Machine-learning estimates, not calculations

1. LaGaO₃ (001)/NdRhO₃ (100): ML-predicted r²SCAN+rVV10 ideal work of separation 3.06 J/m^2
2. Ag (110)/ZrSe₃ (001): ML-predicted r²SCAN+rVV10 (remark: this method failed a lab check: work of separation) ideal work of separation 0.99 J/m^2
3. I4/mcm TiSb2(110) on Pm-3n Mo3Si(110): ML-predicted r²SCAN+rVV10 ideal work of separation 3.54 J/m^2
4. Cu₂SnTe₃ (010)/Ni₃P (110): ML-predicted r²SCAN+rVV10 ideal work of separation 1.36 J/m^2
5. Ru (0001)/ErAs (100): ML-predicted r²SCAN+rVV10 ideal work of separation 2.76 J/m^2
6. KMnF₃ (111)/UO₃ (110): ML-predicted r²SCAN+rVV10 ideal work of separation 1.27 J/m^2
7. TbMg (110)/TmMg (100): ML-predicted r²SCAN+rVV10 ideal work of separation 2.07 J/m^2
8. ScNi₂ (110)/Ru (0001): ML-predicted r²SCAN+rVV10 ideal work of separation 4.56 J/m^2
9. Pm-3n V3Sb(110) on Pm-3m BaMoO3(110): ML-predicted r²SCAN+rVV10 ideal work of separation 3.4 J/m^2
10. Sn (100)/ScF₃ (110): ML-predicted r²SCAN+rVV10 (remark: this method failed a lab check: work of separation) ideal work of separation 0.24 J/m^2
11. BaSnO₃ (110)/InGaAs₂ (100) [zincblende (110)]: ML-predicted r²SCAN+rVV10 ideal work of separation 1.39 J/m^2
12. PtSn₂ (110)/TiAl₃ (001): ML-predicted r²SCAN+rVV10 ideal work of separation 2.34 J/m^2
13. Y₂BiO₂ (103)/RbO (011): ML-predicted r²SCAN+rVV10 (remark: this method failed a lab check: work of separation) ideal work of separation 0.29 J/m^2
14. Pbcn Mo2C(101) on P-3m1 TiSe2(0001): ML-predicted r²SCAN+rVV10 ideal work of separation 2.02 J/m^2
15. SnS₂ (0001)/Ag₂GeS₃ (100): ML-predicted r²SCAN+rVV10 ideal work of separation 0.25 J/m^2
16. NiSb (101̄0)/LaPt₂ (100): ML-predicted r²SCAN+rVV10 ideal work of separation 2.13 J/m^2
17. Co₃O₄ (110)/NaInS₂ (101̄4): ML-predicted r²SCAN+rVV10 ideal work of separation 1.13 J/m^2
18. Ni₃Se₂ (112̄0)/ScAl₃ (110): ML-predicted r²SCAN+rVV10 ideal work of separation 3.79 J/m^2
19. Ni(111) on MgTiO3(10−14) (ilmenite structure): ML-predicted r²SCAN+rVV10 (remark: this method failed a lab check: a work of adhesion's change between two substrates) ideal work of separation 1.28 J/m^2
20. I4/mmm In(110) on Fd-3m Ge(100): ML-predicted r²SCAN+rVV10 (remark: this method failed a lab check: work of separation) ideal work of separation 1.36 J/m^2
21. CuCl (110)/NdRhO₃ (100): ML-predicted r²SCAN+rVV10 ideal work of separation 1.15 J/m^2
22. Sc₂Si₂O₇ (110) (thortveitite type) with a Ta (110) overlayer: ML-predicted r²SCAN+rVV10 (remark: this method failed a lab check: a work of adhesion's change between two substrates) ideal work of separation 1.58 J/m^2
23. NdPt₂ (100)/Hf₅Te₄ (100): ML-predicted r²SCAN+rVV10 ideal work of separation 1.67 J/m^2
24. ZnSnAs₂ (100)/RbMnF₃ (100): ML-predicted r²SCAN+rVV10 ideal work of separation 0.77 J/m^2
25. cubic GeTe (110)/MgSiAs₂ (101): ML-predicted r²SCAN+rVV10 ideal work of separation 0.6 J/m^2
26. IrO₂ (101)/InS (010): ML-predicted r²SCAN+rVV10 (remark: this method failed a lab check: work of separation) ideal work of separation 2.04 J/m^2
27. Ta₂C (011̄1) (anti-CdI2 type) with a CuPd (110) overlayer: ML-predicted r²SCAN+rVV10 (remark: this method has passed no lab check, and failed one on pairs that react) ideal work of separation 3.77 J/m^2
28. Pbcn V2C(010) on P42/mnm GeO2(100): ML-predicted r²SCAN+rVV10 (remark: this method failed a lab check: work of separation) ideal work of separation 3.18 J/m^2
29. YB₂ (101̄1) (aluminium diboride type) with a Pt (111) overlayer: ML-predicted r²SCAN+rVV10 (remark: this method has passed no lab check, and failed one on pairs that react) ideal work of separation 4.08 J/m^2
30. Zr₃Al₃C₅ (0001)/CuInSe₂ (101): ML-predicted r²SCAN+rVV10 (remark: this method failed a lab check: work of separation) ideal work of separation 1.8 J/m^2
31. ZrN (110) (rock salt type) with a Ba (110) overlayer: ML-predicted r²SCAN+rVV10 (remark: this method has passed no lab check, and failed one on pairs that react) ideal work of separation 2.04 J/m^2
32. R-3m MoB2(10-14) on Pnma YCuS2(100): ML-predicted r²SCAN+rVV10 (remark: this method failed a lab check: work of separation) ideal work of separation 1.42 J/m^2